These calculated values have been blurred a little, so none is exact.

Here the solute segregation energy ΔE_seg referenced to a bulk-like site in Si for the Ge/Si(001) heterostructure with an interfacial Ge or Si atom replaced by Te (1.69×10¹⁴ cm⁻²) is given by approximate r2SCAN meta-GGA as about 0.00 eV.
The E(d = 5.67 Å) − E(nearest pair) for q = -1 (lowest found) obtained with approximate r2SCAN meta-GGA for B on Ga's site next to Mg on Ga's site in zinc-blende GaAs (F-43m) is -0.12 eV.
Using approximate HSE06 hybrid DFT, we find that the max. ETS over solute jumps for V(As)-mediated P(As) diffusion in zinc-blende BAs (-1 charge state, unpaired electrons: 2) (remark: In r2SCAN the search met a form with two or more host atoms on other elements' sites, 4.1 eV under the path's top) is 6.45 eV.
With the approximate HSE06 hybrid DFT functional, the E_bind (energy cost of separating the pair) for Fermi energy at mid-gap for the silver–vacancy complex (Ag(Cd)–V(Cd)) in CdTe (remark: Ag_Cd–v_Cd can rearrange into a lower defect) works out to -0.1 eV.
This section concerns P63/mmc Ti(10-10) on P4/nmm Ta2Se(001), whose ideal work of separation in approximate r2SCAN+rVV10 is about 1.8 J/m2.
Modelling the InP/In0.625Al0.375As0.75P0.25 heterojunction, pseudomorphic on InP(001) with approximate HSE06 + spin-orbit coupling, one finds that the Ev(InP) - Ev(In0.625Al0.375As0.75P0.25) is -0.2 eV.
With exchange and correlation described by approximate HSE06 hybrid DFT, the metastable (4-/3-) charge transition level below the CBM for the germanium–germanium complex (Ge(Zr)–Ge(Zr)) in monoclinic ZrO2 is about 1.27 eV.
The approximate HSE06 hybrid DFT value of the (-/0) charge transition level below the CBM for C on Si's site next to Pt on Si's site in diamond cubic Si (Fd-3m) is about 0.4 eV.
The value we adopt for the approximate HSE06 hybrid DFT max. ETS over solute jumps of V(Zn)-mediated Ni(Zn) diffusion in ZnO (-2 charge state, unpaired electrons: 2) is 0.26 eV.
System: Sb on Ge's site next to a vacancy of O in rutile GeO2 (P42/mnm); functional: approximate r2SCAN meta-GGA; E(d = 3.35 Å) − E(nearest pair) for q = +3 (lowest found): -1.06 eV.
Property: max. ETS over solute jumps; system: V(S)-mediated Se(S) diffusion in bulk 2H-WS2 (neutral) (remark: At the highest saddle the closed shell isn't the lowest electronic state; If the spin changes on the way, to 2 unpaired electrons, the barrier in r2SCAN could be as low as 3.18 eV; If the spin changes on the way, to 2 unpaired electrons, the barrier in HSE06 could be as low as 3.23 eV); approximate HSE06 hybrid DFT value: 2.98 eV.
Using approximate HSE06 hybrid DFT, we find that the (2-/0) charge transition level above the VBM for Al on Si's site next to interstitial F in 4H-SiC (P63mc) is 1.85 eV.
The approximate HSE06 hybrid DFT prediction for the metastable (0/+) charge transition level above the VBM of Y on La's site next to interstitial H in hexagonal La2O3 (P-3m1) is about 5.68 eV.
